Predictions of a model fitted to DFT for materials that may not exist (not first-principles results)

AgCsS [#62]; ML-r2SCAN+rVV10; hole mass: 2.0 m_e
Nb25O32 [C2]; ML-r²SCAN; bulk modulus: 210 GPa
film of WSi2(110) on TiN(100); ML-r2SCAN+rVV10 (remark: this method failed a lab check); work of separation: 2.0 J/m²
Y6P2SeS3 [C2/m]; ML-r²SCAN; plasma frequency: 4.2 eV
Hf15Hg2Mo3O39 [I4/mcm], at 300 K; ML-r²SCAN; isotopically pure lattice thermal conductivity: 2.7 W/(m K)
amorphous P9Te91; ML-r2SCAN+rVV10 (remark: a learned potential made the glass); Young's modulus: 19 GPa
BaAgP [P-62m], Ba on Ag's site; ML-r2SCAN with HSE06 band edges (remark: further charges may be stable); transition level above valence band (+1/0): 0.3 eV
CuMg9O10 [Cmc21], (110) surface; an ML model of the study of adsorption in HSE06+D4 (starting from r2SCAN's structures); adsorption energy of H by HSE06+D4: -0.6 eV
In3S4 [P3m1], (11-21) surface; ML-r2SCAN+rVV10; surface energy: 0.4 J/m2
VLaCl6 [#15]; ML-r2SCAN+U+rVV10; mean electron effective mass: 13 m_e
ordered Cd0.25Mg0.75O(010) [#31], from the bulk band edges; ML-r²SCAN; ionization energy: 6.3 eV
ordered CuInTe1.5S0.5 [#5], substitutional germanium on the indium site; ML-DD-RSH-CAM (remark: further charges may be stable); transition level above valence band (+1/0): 0.9 eV